Predictions of a model fitted to DFT for possibly hypothetical materials (not calculations):

Q: What does ML-r²SCAN+rVV10 give for the (01$\bar{1}$2) surface of LuRbS$_2$ (No. 166)?
A: The predicted surface bandgap E$_g$ is 2.62 eV.